Formula & Symmetry & Case & Theory & Specific surface energy [J m⁻²] \\
\hline
Mg3Ga2 & P4/mbm & (110) surface & ML-DFT-r2SCAN & 0.8 \\
(111) Ti4HfZn7Al4 surface & P4/mmm, no. 123 & - & ML-DFT-r2SCAN & 1.9 \\
Mg2Si3Ge3 & Immm & (015) surface & ML-DFT-r2SCAN & 0.6 \\
NaInSe2 & I4/mcm & (001) surface & ML-DFT-r2SCAN & 0.3 \\
NaLaSnBi & P212121 & (031) surface & ML-DFT-r2SCAN & 0.6 \\
La2NiMnO6 & P21/c & (11-1) surface & ML-DFT-r2SCAN & 1.4 \\
(01-12) Y3Ni8Pt surface & R3m, no. 160 & - & ML-DFT-r2SCAN & 1.8 \\
(101) Zr2Al3 surface & Immm, no. 71 & - & ML-DFT-r2SCAN & 1.8 \\
(001) Mn2Pd3Cd surface & P4mm, no. 99 & - & ML-DFT-r2SCAN & 1.3 \\
(010) Ba2Au5Sn3 surface & Ibam, no. 72 & - & ML-r2SCAN+rVV10 & 0.8 \\
(114) DyAgTl2 surface & I4/mmm, no. 139 & - & ML-DFT-PBEsol & 0.9 \\
(10-10) CrRu3 surface & P63/mmc, no. 194 & - & ML-DFT-r2SCAN & 2.6 \\